Estimated by a model fitted to DFT

We ran surrogate HSE06 on interstitial O and the Nb-on-Al substitution side by side in α-Al2O3 (space group R-3c) (remark: shallow levels aren't counted) and found that its +2/0 level relative to the VBM is 2.81 eV.
We ran surrogate HSE06 on a nearest-neighbor pair of titanium in place of one boron atom and carbon on the nitrogen site in cubic BN (remark: shallow levels aren't counted) and found that its location of ε(+1/0) above the valence band edge is 0.08 eV.
When a single Cu interstitial and the Te_Si substitutional defect on neighbouring sites in silicon is calculated with estimated HSE06 (remark: shallow levels aren't counted), the ε(+1/0) − E_V is 1.01 eV.
When a Cu_i interstitial beside an extra, interstitial Cu atom in HfO2 (space group Pca21) is calculated with ML-predicted HSE06 (remark: shallow levels aren't counted), the +2/0 level relative to the VBM is 4.62 eV.
We ran ML-HSE06 on As on the O site next to substitutional Y on the Sc sublattice in bixbyite Sc2O3 (remark: shallow levels aren't counted) and found that its ε(0/-1) above the valence band maximum is 2.7 eV.
We ran ML-predicted HSE06 on the Lu_Ge-Ni_i complex in Ge-I (remark: shallow levels aren't counted) and found that its ε(0/-1) above the valence band maximum is 0.27 eV.
When the Fe-on-Ga substitution in the first coordination shell of the Sn-on-Ga substitution in zinc-blende GaAs (space group F-43m) is calculated with estimated HSE06 (remark: shallow levels aren't counted), the ε(+1/0) referenced to the valence band edge is 0.22 eV.
When the 1NN complex of In at a site normally held by Ti with Ca on the Sr sublattice in tetragonal SrTiO3 (space group I4/mcm) is calculated with ML-estimated HSE06 (remark: shallow levels aren't counted), the thermodynamic charge transition level (0/-1) from the valence band is 0.44 eV.
We ran ML-predicted HSE06 on interstitial cobalt next to a nitrogen interstitial in wurtzite AlN (remark: shallow levels aren't counted) and found that its ε(+2/+1) above the valence band maximum is 1.34 eV.
When a complex of Si replacing an O atom and an Y atom occupying an Al site in rhombohedral LaAlO3 (space group R-3c) is calculated with surrogate HSE06 (remark: shallow levels aren't counted), the ε(0/-1) above the valence band maximum is 3.39 eV.
We ran ML-predicted HSE06 on As on N's site next to La on Ga's site in wurtzite GaN (space group P63mc) (remark: shallow levels aren't counted) and found that its transition level above valence band (+1/0) is 0.77 eV.
We ran surrogate HSE06 on Nb on Si's site next to a vacancy of Si in β-Si3N4 (remark: shallow levels aren't counted) and found that its ε(+1/0) − E_V is 0.29 eV.
We ran ML-predicted HSE06 on Al substituting for La with an extra K atom between lattice sites as its nearest neighbour in hexagonal La2O3 (remark: shallow levels aren't counted) and found that its ε(0/-1) above the valence band maximum is 5.12 eV.
We ran surrogate HSE06 on Al substituting for Zr next to Sc in place of one Zr atom in Hf0.5Zr0.5O2 in hafnia's polar orthorhombic form, with Hf and Zr in alternate (001) planes (remark: shallow levels aren't counted) and found that its (+1/0) level measured from the valence band maximum is 0.55 eV.
When aluminum in place of one zinc atom paired with substitutional arsenic on the oxygen sublattice in InGaZnO4 (space group P2/m) (an ordered alloy) is calculated with estimated HSE06 (remark: shallow levels aren't counted), the (+4/+2) level measured from the valence band maximum is 0.77 eV.
We ran ML-estimated HSE06 on a tin atom occupying a carbon site beside gold substituting for silicon in 4H-SiC (space group P63mc) (remark: shallow levels aren't counted) and found that its ε(-2/-3) − E_V is 3.1 eV.
When a complex of Y occupying one Zr site and an interstitial O atom at nearest-neighbour separation in monoclinic ZrO2 is calculated with estimated HSE06 (remark: shallow levels aren't counted), the E(+2/+1) − E_VBM is 0.43 eV.
We ran surrogate HSE06 on the Mo_In-H_i pair in bixbyite In2O3 (remark: shallow levels aren't counted) and found that its ε(+3/+2) − E_V is 1.98 eV.
When a nearest-neighbor pair of an extra, interstitial C atom and Li in place of one Mg atom in rock-salt MgO is calculated with ML-predicted HSE06 (remark: shallow levels aren't counted), the transition level above valence band (-1/-2) is 5.37 eV.
We ran ML-predicted HSE06 on a complex of the F_i defect and an interstitial F atom at nearest-neighbour separation in zinc-blende AlAs (space group F-43m) (remark: shallow levels aren't counted) and found that its transition level above valence band (+2/0) is 0.12 eV.
When the Ni_Si-Sc_Zr pair in zircon, ZrSiO4 is calculated with ML-predicted HSE06 (remark: shallow levels aren't counted), the ε(+1/0) referenced to the valence band edge is 0.51 eV.
We ran ML-predicted HSE06 on a complex of N in place of one O atom and the Cu vacancy in cuprite Cu2O (remark: shallow levels aren't counted) and found that its transition level above valence band (0/-1) is 0.96 eV.
When B on Ca's site next to S on F's site in fluorite CaF2 is calculated with ML-predicted HSE06 (remark: shallow levels aren't counted), the thermodynamic charge transition level (+4/+2) from the valence band is 2.3 eV.
We ran surrogate HSE06 on N on O's site next to interstitial Cu in quartz-type GeO2 (remark: shallow levels aren't counted) and found that its 0/-2 thermodynamic level (from VBM) is 5.4 eV.
When a single Ga atom replacing P as a nearest neighbour of N substituting for P in cubic InP (space group F-43m) is calculated with ML-HSE06 (remark: shallow levels aren't counted), the E(+2/+1) − E_VBM is 0.09 eV.
We ran surrogate HSE06 on C replacing a Si atom next to an In atom occupying a Si site in HfSiO4 (space group I41/amd) (remark: shallow levels aren't counted) and found that its +1/0 ionization level above the VBM is 0.66 eV.
We ran ML-predicted HSE06 on Ag on Zn's site next to interstitial Co in zincite (ZnO) (remark: shallow levels aren't counted) and found that its location of ε(+2/+1) above the valence band edge is 0.81 eV.
We ran ML-estimated HSE06 on Zr on the Si sublattice and Br at a site normally held by O side by side in quartz (SiO2) (space group P3221) (remark: shallow levels aren't counted) and found that its location of ε(+1/-1) above the valence band edge is 5.55 eV.